Predictions of a model fitted to DFT for possibly hypothetical materials.

ML-r2SCAN run on NiIr4 in I4/mmm, No. 139, iridium–nickel anti-site defect pair, charge: 0 finished: defect formation energy E_form of a closely spaced antisite pair = 0.1 eV
ML-r2SCAN run on Ta3Si in P4_2/n, No. 86, silicon–tantalum anti-site defect pair, charge: 0 finished: defect formation energy E_form of a closely spaced antisite pair = 3.9 eV
ML-r2SCAN run on BaCaLaZn8Ga in Cmm2, No. 35, barium–lanthanum anti-site defect pair, charge: 0 finished: defect formation energy E_form of a closely spaced antisite pair = 0.0 eV
ML-r2SCAN run on CsAgBi2O4 in C2/m, No. 12, silver–cesium anti-site defect pair, charge: 0 finished: defect formation energy E_form of a closely spaced antisite pair = 1.5 eV